Machine-learning estimates, not calculations

We ran ML-r²SCAN+rVV10 on a ScAl3 (110)/NdScO3 (100) junction (remark: this method failed a lab check: work of separation) and found that its work of separation is 2 J/m². When a Sn (100)/Li3Sb (110) junction is calculated with ML-r²SCAN+rVV10 (remark: this method failed a lab check: work of separation), the work of separation is 0.8 J/m². We ran ML-r²SCAN+rVV10 on Fd-3m LaRu2(100) on Fm-3m Ar(100) (remark: this method failed a lab check: work of separation) and found that its work of separation is 0.2 J/m². We ran ML-r²SCAN+rVV10 on Fd-3m LaRh2(110) on Pm-3m VTc(110) and found that its work of separation is 4.4 J/m².